Estimated by a model fitted to DFT

{"formula": "cubic ScPd3(100) grown on monoclinic Al2O3(100)", "xc": "ML-r2SCAN+rVV10", "remark": "this method failed a lab check: work of separation", "work of separation [J m-2]": 1.2}
{"formula": "cubic ZrMo2(111) grown on CsCl-type YAg(111)", "xc": "ML-r2SCAN+rVV10", "work of separation [J m-2]": 3.9}
{"formula": "hexagonal Re(10-11) grown on orthorhombic ScGe2(010)", "xc": "ML-r2SCAN+rVV10", "work of separation [J m-2]": 4.6}
{"formula": "cubic HfN(100) grown on MgCu2-type YNi2(100)", "xc": "ML-r2SCAN+rVV10", "work of separation [J m-2]": 2.6}
{"formula": "trigonal CaMg2Sb2(0001) grown on cubic SrF2(111)", "xc": "ML-r2SCAN+rVV10", "work of separation [J m-2]": 0.6}
{"formula": "cubic FeCo(110) grown on hexagonal Hf(10-10)", "xc": "ML-r2SCAN+rVV10", "work of separation [J m-2]": 4.3}
{"formula": "trigonal BaSb2O6(10-12) grown on tetragonal Ba4Sb2O(001)", "xc": "ML-r2SCAN+rVV10", "work of separation [J m-2]": 1.6}
{"formula": "P6/mmm SrAg5(11-21) on P63mc AlN(11-20)", "xc": "ML-r2SCAN+rVV10", "remark": "this method failed a lab check: work of separation", "work of separation [J m-2]": 1.3}
{"formula": "Fe2P-type Pd2Si(11-21) grown on tetragonal Mo5Si3(110)", "xc": "ML-r2SCAN+rVV10", "work of separation [J m-2]": 3.6}
{"formula": "Fm-3m Pt(111) on Fddd TiGe2(111)", "xc": "ML-r2SCAN+rVV10", "work of separation [J m-2]": 3.6}
{"formula": "trigonal MgCl2(0001) grown on cubic LiBr(110)", "xc": "ML-r2SCAN+rVV10", "work of separation [J m-2]": 0.2}
{"formula": "hexagonal Zr5Al3C(10-10) grown on tetragonal TiAl3(001)", "xc": "ML-r2SCAN+rVV10", "work of separation [J m-2]": 3.4}